Estimates, from a fitted model

Columns: ML-estimated thermal conductivity k [W/(m K)]; ML-estimated bulk modulus [GPa]
Cd3Gd2P8Sn3: 2.3, 66
RbBiBr2 (Fm-3m, cubic): 1.2, 15.9
Hg5SrO6: 1.6, 56
Cs3C2Br8Cl3: 0.43, 8.3
Mn3As4H12N2O16: 1.2, 36.2
SrBa2Sb2: 1.4, 26.8
CoSbCd: 13, 91
BaK2SnSe4: 0.9, 20.2
K9BiTe6: 0.65, 15.9
ordered Mg2Si0.25Sn0.75: 3.8, 44.9
ZnSiSb2: 13, 59
Cr3Cs2O9.3S0.7: 1.7, 40.2
ZrBaBi: 1.5, 39.1
BeBi: 28, 53
Ca2Ir3I9Cl4: 0.9, 17.3
HoTi2Br11: 0.56, 10.7
LaB5.7C0.0267Ga0.0023: 100, 174
CsAg5S3: 0.23, 39.2
YVNi2: 6.6, 119
ScMnP: 5.9, 119
Si0.96ZnSn0.04As2: 11, 75
Y6MnTe2: 1.6, 59
Sb4S3O3 (P21/m): 1.6, 29.3
Cd0.2Mn0.8Te: 2.0, 34.4